ML estimates for possibly hypothetical materials

Calculations on orthorhombic Ge(OH)I (Pnma) with ML-r2SCAN (remark: without LO-TO splitting) yield a top zone-centre optical mode of 3378 1/cm.

With ML-r2SCAN, we obtain for a (201) slab of monoclinic Ru3O4 (P2/m) a work function φ of 4.9 eV.

With ML-r2SCAN, we obtain for the (Al_Pt + Pt_Al) defect complex in tetragonal Sc2PtAl8 (P4/mmm) (charge: 0) a formation energy of a pair of neighbouring anti-site defects of 1.6 eV.

Calculations on the Ge0.875Sn0.125–Si0.5625Ge0.34375Sn0.09375 heterointerface on GaAs(110) with ML-HSE06+SOC (remark: this method failed a lab check) yield a valence band discontinuity ΔEv (positive if higher in Ge0.875Sn0.125) of 0.6 eV.